Within ML-r2SCAN+rVV10 with HSE06 band edges, InOF(101) [Fddd] with a NaF(100) [Fm-3m] overlayer is found to have a CBM of NaF relative to InOF of 4.1 eV.
Within ML-r2SCAN+rVV10 with HSE06 band edges, AlN(10-10) [P6_3mc] with a BiO2(100) [C2/c] overlayer is found to have a CBM of BiO2 relative to AlN of -3.8 eV.
Within ML-r2SCAN+rVV10 with HSE06 band edges, Mg2Sn(111) [Fm-3m] with a LaP(100) [Fm-3m] overlayer is found to have a CBM of LaP relative to Mg2Sn of -0.6 eV.
P-3m1 Ho2O2Se(0001) on Pnma Sr3GeO(100) was studied in ML-r2SCAN+rVV10 with HSE06 band edges (remark: 4f levels left out), where its CBM of Ho2O2Se relative to Sr3GeO equals -0.3 eV.
Within ML-r2SCAN+rVV10 with HSE06 band edges, Ba2ZnSb2(010) [Ibam] with a CaTa4O11(11-20) [P6_322] overlayer is found to have a CBM of CaTa4O11 relative to Ba2ZnSb2 of 0.4 eV.
R-3m RbTmO2(10-14) on Fm-3m Rb2PbCl6(111) was studied in ML-r2SCAN+rVV10 with HSE06 band edges (remark: 4f levels left out), where its CBM of RbTmO2 relative to Rb2PbCl6 equals 4.3 eV.
Within ML-r2SCAN+rVV10 with HSE06 band edges, InGaP2(001) [P-4m2] [zincblende (100)] with a Ga2AsP(100) [P-4m2] [zincblende (110)] overlayer, fit 2 is found to have a CBM of Ga2AsP relative to InGaP2 of 0.2 eV.
Within ML-r2SCAN+rVV10 with HSE06 band edges, Sr2NI(10-14) [R-3m] with a BiPO4(10-10) [P3_121] overlayer is found to have a CBM of BiPO4 relative to Sr2NI of -0.6 eV.
HfZrO4(001) [P2_1] [ferroelectric hafnia (100)] with a Si2N2O(110) [Cmc2_1] overlayer was studied in ML-r2SCAN+rVV10 with HSE06 band edges, where its CBM of Si2N2O relative to HfZrO4 equals 2.1 eV.
Within ML-r2SCAN+rVV10 with HSE06 band edges, Pm-3m BaSnO3(110) on P42/mnm TiO2(100) is found to have a CBM of BaSnO3 relative to TiO2 of -1.3 eV.
Within ML-r2SCAN+rVV10 with HSE06 band edges, Si(110) [Fd-3m] with a ScAuSn(110) [F-43m] overlayer, fit 2 is found to have a CBM of ScAuSn relative to Si of -0.3 eV.
C(110) [Fd-3m] with a GaAs(100) [F-43m] overlayer, fit 2 was studied in ML-r2SCAN+rVV10 with HSE06 band edges, where its CBM of GaAs relative to C equals -3.2 eV.
Within ML-r2SCAN+rVV10 with HSE06 band edges, Fm-3m LiF(100) on I-42d CuBSe2(110) is found to have a CBM of LiF relative to CuBSe2 of 5.2 eV.
RbSmSe2(0001) [R-3m] with a CdS(110) [F-43m] overlayer was studied in ML-r2SCAN+rVV10 with HSE06 band edges (remark: 4f levels left out), where its CBM of CdS relative to RbSmSe2 equals -2.8 eV.
RbHoSe2(11-20) [R-3m] with a CuI(11-20) [P6_3mc] overlayer, fit 2 was studied in ML-r2SCAN+rVV10 with HSE06 band edges (remark: 4f levels left out), where its CBM of CuI relative to RbHoSe2 equals 0.4 eV.
Within ML-r2SCAN+rVV10 with HSE06 band edges, GaSe(0001) [P-6m2] with a Rb2O(111) [Fm-3m] overlayer is found to have a CBM of Rb2O relative to GaSe of 1.9 eV.